Predictions of a model fitted to DFT for materials that may not exist

We ran ML-HSE06 + SOC on Zn0.375Cd0.625S0.4375Te0.5625/GaAs0.125Sb0.875 on GaSb(110) (remark: this method failed a lab check) and found that its band offset CBM(second layer) − CBM(first layer) is 0.07 eV.

We ran ML-r2SCAN+rVV10 on Br2 Cd1 H2 Se1 in Fmmm, #69 (remark: without LO-TO splitting) and found that its top zone-centre optical mode is 2313 1/cm.

When Ni1 Pd2 Te2 in Ibam, #72 is calculated with ML-r2SCAN, the unscreened plasma frequency is 3.66 eV.

We ran ML-r2SCAN+rVV10 with HSE06 band edges on cubic CdSe (110) covered by cubic AcH2 (111) (remark: this method failed a lab check) and found that its Ec − EF at the interface is -0.37 eV.

When a dilute Ru impurity in Hf in P6_3/mmc, #194 is calculated with ML-r2SCAN, the ΔH_sol (elemental solute reference) is 0.50 eV.

When B2 Sc1 in Pmm2, #25 is calculated with ML-r2SCAN, the average linear thermal expansion coefficient at 300 K is 6.3 ×10⁻⁶ K⁻¹.

We ran an ML model of a dielectric-dependent hybrid + SOC on the BaSnO3–LaScO3 heterointerface on KNbO3(001) (remark: this method failed a lab check) and found that its band offset CBM(second layer) − CBM(first layer) is 3.25 eV.

When O7 Sn2 Ta2 in P2_1/c, #14 is calculated with ML-HSE06, the high-frequency relative permittivity is 5.13.

We ran ML-r2SCAN with HSE06 band edges on a H-on-N antisite defect in Cs1 H4 N2 O2 P1 in P-1, #2 (optimal growth conditions for forming the defect) (remark: further charges may be stable) and found that its defect formation energy at mid-gap is 1.14 eV.

When C5 Mg2 Ru6 Sb3 V9 in Cmmm, #65 is calculated with ML-PBEsol, the bulk resistivity at room temperature is 62 micro-ohm cm.

We ran ML-HSE06 on a F1 Mg2 Sb1(001) slab in Cmce, #64 (from the bulk band edges) and found that its IP is 4.49 eV.

We ran ML-r2SCAN+rVV10 with HSE06 band edges on monoclinic BiVO4 (010) with a cubic BP (111)B overlayer and found that its band offset VBM(film) − VBM(substrate) is 2.22 eV.

When Ag2 Bi1 Li1 P2 Pt3 in P-4m2, #115 is calculated with ML-HSE06 with spin-orbit coupling, the estimated electronic band gap is 0.00 eV.

We ran an ML model of a dielectric-dependent hybrid + SOC on the KNb0.25Sb0.75O3–YScO3 heterointerface on AgTaO3(001) (remark: this method failed a lab check) and found that its band offset CBM(second layer) − CBM(first layer) is 3.95 eV.

We ran ML-r2SCAN+rVV10 on a-Ta-K-O-N (cation ratio Ta:K = 52:48, N/(N+O) = 0.33) (remark: a learned potential made the glass) and found that its elastic modulus (E) is 56 GPa.

When rhombohedral ZnPtF6 (12-32) covered by cubic LaCd (110) is calculated with ML-r2SCAN+rVV10 with HSE06 band edges (remark: this method failed a lab check), the Ec − EF at the interface is 0.81 eV.